Surrogate-model predictions

When a Mn_{Hf}-Se_{O} pair in monoclinic hafnium oxide is calculated with ML-estimated HSE06 (remark: shallow levels aren't counted), the transition level above valence band (-1/-2) is 3.13 eV.